# Approximate values from a learned model for known or invented materials

We ran ML-HSE06+SOC on In0.0625Al0.3125Ga0.625Sb/Al0.75In0.25As grown on In0.125Al0.875Sb(001) (remark: this method failed a lab check) and found that its band offset VBM(In0.0625Al0.3125Ga0.625Sb) − VBM(In0.25Al0.75As) is 0.52 eV.
We ran ML-HSE06+SOC on In0.5625Al0.125Ga0.3125Sb/Al0.6875Ga0.3125As0.875P0.125 grown on GaAs(110) (remark: this method failed a lab check) and found that its band offset VBM(In0.5625Al0.125Ga0.3125Sb) − VBM(Al0.6875Ga0.3125As0.875P0.125) is 1.76 eV.
When Al0.0625Ga0.9375N/AlP on GaN(10−10) is calculated with ML-HSE06+SOC (remark: this method failed a lab check), the band offset VBM(Al0.0625Ga0.9375N) − VBM(AlP) is -0.23 eV.
We ran ML-HSE06+SOC on GaAs0.5P0.5/ZnS0.125Se0.8125Te0.0625 on GaAs(001) (remark: this method failed a lab check) and found that its band offset VBM(GaAs0.5P0.5) − VBM(ZnS0.125Se0.8125Te0.0625) is 0.64 eV.
When Hg0.3125Zn0.6875Te/MgS0.125Se0.3125Te0.5625 on GaSb(001) is calculated with ML-HSE06+SOC (remark: this method failed a lab check), the band offset VBM(Hg0.3125Zn0.6875Te) − VBM(MgS0.125Se0.3125Te0.5625) is 1.09 eV.
We ran ML-HSE06+SOC on Ga0.75In0.25P/ZnS0.625Se0.125Te0.25 grown on GaAs(001) (remark: this method failed a lab check) and found that its band offset VBM(In0.25Ga0.75P) − VBM(ZnS0.625Se0.125Te0.25) is 0.25 eV.
When In0.875Al0.125P0.9375Sb0.0625/Al0.625Ga0.375As grown on InP(110) is calculated with ML-HSE06+SOC (remark: this method failed a lab check), the band offset VBM(In0.875Al0.125P0.9375Sb0.0625) − VBM(Ga0.375Al0.625As) is -0.15 eV.
When CdTe0.125Se0.875/InAs grown on InAs(110) is calculated with ML-HSE06+SOC (remark: this method failed a lab check), the band offset VBM(CdSe0.875Te0.125) − VBM(InAs) is -0.59 eV.